All results below come from a machine-learned surrogate that estimates what the named method would give; none is a calculation or measurement. Some random noise has been added.

In this work, the best-site segregation energy (interface minus semiconductor interior) for gallium substituting for Si where amorphous Y$_2$O$_3$ meets Si(100) (remark: an idealized interface; a learned potential made the glass) at the estimated DFT-r2SCAN level is 0.5 eV.
Evaluating the Eb (neutral pair from neutral constituents, positive means attraction) for a nitrogen–platinum defect pair (N_i–Pt_i) in germanium with estimated DFT-HSE06 gives 2.12 eV.
Estimated DFT-HSE06 puts the binding energy (positive if they attract) (between neutral defects) for a Ca-for-Si substitution adjacent to a Sb-for-Ge substitution in zinc blende Si0.5Ge0.5 (F-43m, atomically ordered alloy) at 2.0 eV.
Estimated r²SCAN+rVV10 puts the relaxed adhesion energy (work per area to split the interface, minimized over which surface keeps the impurity) for rock salt-type TaN(001) covered first with sulfur at a coverage of 0.25 ML and then with Ni(001) (remark: this method has passed no lab check, and failed one on pairs that react) at about 1.9 J/m^2.
This section concerns Y replacing Ge neighboring P replacing O in α-quartz germanium(IV) oxide (P3<sub>1</sub>21, No. 152), whose pairing energy (positive if bound) for neutral pair from neutral constituents in estimated DFT-HSE06 is 3.21 eV.
This section concerns an extra molybdenum atom between lattice sites at the interface that SiGe(100) forms with LuSi (remark: an idealized interface), whose interfacial segregation energy (energy at the preferred interface site, taking the semiconductor interior as zero) in estimated DFT-r2SCAN is about -1.2 eV.
In estimated r²SCAN+rVV10, the relaxed separation work associated with the Cr(110)-on-LiTaO$_3$(10$\bar{1}$0) interface carrying 5.0e14 sulfur atoms per square centimetre (remark: this method failed a lab check: a work of adhesion's change between two substrates) is 0.49 J/m^2.
The entry for an extra nickel atom on the monolayer and arsenic occupying one Se site side by side in 1L-WSe$_2$ records the estimated DFT-HSE06 pair dissociation energy (energy needed to split the neutral pair into isolated neutral defects) as 2.2 eV.
The relaxed separation energy per unit area that estimated DFT-r2SCAN assigns to Tl(0001)/β-gallia-type Ga$_2$O$_3$(100) with nitrogen at a coverage of 1.29 ML between film and substrate (remark: not checked against measurements) is about 0.3 J/m^2.
The estimated DFT-HSE06 prediction for the binding energy (positive if they attract) (between neutral defects) of Fe on Si's site next to Mg on Si's site in diamond cubic Si (Fd-3m) is about 1.4 eV.
According to estimated DFT-HSE06, the binding energy (positive if they attract) (between neutral defects) for Sc on Si's site next to interstitial Nb in diamond cubic Si (Fd-3m) equals 2.2 eV.
For a system consisting of a layer of Rh(111) on a substrate of IrO$_2$(101) with carbon at a coverage of 0.87 ML sandwiched between them (remark: not checked against measurements), the estimated DFT-r2SCAN work of separation after relaxation is 2.53 J/m^2.
The entry for an overlayer of La(001) on YF$_3$(010) with nitrogen impurities at 8.4e14 cm⁻² at the buried interface (remark: this method failed a lab check: a work of adhesion's change between two substrates) records the estimated r²SCAN+rVV10 work of separation (relaxed separated slabs minus the joined interface, per unit area, with the impurity on its preferred side) as 1.35 J/m^2.
With estimated DFT-r2SCAN, the segregation energy for beryllium at a site normally held by Ge at the Ge(110) face beneath a layer of Sr$_5$Ge$_3$ (remark: an idealized interface) is -0.6 eV.
